{"compound": "amorphous La61Al32B7 oxynitride with 18% N", "method": "ML-r2SCAN+rVV10", "remark": "a learned potential made the glass", "energy of formation ΔEf [eV/atom]": -3.1}
{"compound": "glassy Ge₁₅Sb₄₂Se₂₈S₁₅ (at.%)", "method": "ML-r2SCAN+rVV10", "remark": "a learned potential made the glass", "energy of formation ΔEf [eV/atom]": -0.1}
{"compound": "amorphous Si50Zr26B24 oxynitride with 41% N", "method": "ML-r2SCAN+rVV10", "remark": "a learned potential made the glass", "energy of formation ΔEf [eV/atom]": -2.2}
{"compound": "glassy Si₅₄H₄₆ (mass density 2.102 g cm⁻³)", "method": "ML-r2SCAN+rVV10", "remark": "a learned potential made the glass", "energy of formation ΔEf [eV/atom]": 0.2}